Estimates from a network trained on simulations for possibly hypothetical materials (not simulated directly)

an ML model of the study of a defect (r²SCAN, against HSE06's band edges, with one trapped carrier's self-interaction removed) run on Ca5ZnO6 (C2/m), interstitial H (remark: further charges may be stable) finished: defect's formation energy in mid-gap, under the growth that favours it = 0.82 eV
ML-r²SCAN with HSE06 band edges run on calcium aluminum phosphide (Ca₃AlP₃) (No. 62), vanadium on the Al site, at the allowed chemical potentials that minimize its formation energy (remark: further charges may be stable) finished: formation energy with Fermi level in mid gap = 0.59 eV
ML-r²SCAN with HSE06 band edges run on BaY₂Sb₂O₇ (No. 155), Y_Sb, at the allowed chemical potentials that minimize its formation energy (remark: further charges may be stable) finished: formation energy with Fermi level in mid gap = 1.62 eV
ML-r²SCAN with HSE06 band edges run on CaZn(CO₃)₂ (No. 148), S_O, at the allowed chemical potentials that minimize its formation energy (remark: further charges may be stable) finished: formation energy with Fermi level in mid gap = 1.89 eV
an ML model of the study of a defect (r²SCAN+rVV10, against HSE06's band edges) run on sodium lithium telluride (NaLiTe) (No. 62), N_Te (remark: further charges may be stable) finished: defect's formation energy in mid-gap, under the growth that favours it = 2.36 eV
an ML model of the study of a defect (r²SCAN+rVV10, against HSE06's band edges) run on Bi₂OSe₂ (No. 129), N_Se (remark: further charges may be stable) finished: defect's formation energy in mid-gap, under the growth that favours it = 2.98 eV
an ML model of the study of a defect (r²SCAN+rVV10, against HSE06's band edges) run on Bi₂GeSe₄ (No. 166), Asᵢ (remark: further charges may be stable) finished: defect's formation energy in mid-gap, under the growth that favours it = 0.75 eV
an ML model of the study of a defect (r²SCAN, against HSE06's band edges) run on Ti3SiO8 (P21), N on Si's site (remark: further charges may be stable) finished: defect's formation energy in mid-gap, under the growth that favours it = 5.01 eV